A fitted model's guesses for possibly hypothetical materials:

- Bi5WP6Te24 (P1, triclinic): ML-r2SCAN+U shifted to the HSE06 gap maximum theoretical PV efficiency for a 0.5-micrometer-thick absorber (direct absorption only) 22.6 %
- La2S3InSn4 (P-4m2, tetragonal): ML-r²SCAN ε″ (interband, 3 eV) 13.1
- NaCsSiS3 (P-1, triclinic): ML-r2SCAN+rVV10 shifted to the HSE06 gap optical constant n at 589 nm 2.00
- Fe3MnMg2 (R-3m, rhombohedral): ML-r²SCAN single-crystal elastic constant C12 45 GPa
- Zn3K2GeP4 (C222, orthorhombic): ML-r2SCAN+rVV10 valence-band separation E_v1 − E_v2 0.057 eV
- (20-1) PtLi2S2 surface (C2/m, monoclinic): ML-r²SCAN directionally averaged tensile surface stress 0.24 N/m
- Y6Zn2BaO12 (P-6, hexagonal): ML-r²SCAN electron m* (∥ c) 0.47 m_0
- CaPdF4 (Pbam), at 300 K: ML-r²SCAN median phonon lifetime (heat-carrying modes) 4.4 ps
- Ta(110) on YPO4(100) (zircon structure): ML-r2SCAN+rVV10 interfacial separation 2.04 angstrom
- Sn14Co2Zn30Mn2Y3 (Cm, monoclinic): ML-r²SCAN minimum plasma frequency 1.81 eV
- LiLa8Zr3OsO21 (P21/c): ML-r2SCANh, of the electrons alone, at long wavelengths n_max − n_min 0.043
- SrNaP3O9 (R-3c, rhombohedral): ML-r2SCAN shifted to the HSE06 gap direct-transition absorption coefficient α(589 nm) 0.0 per μm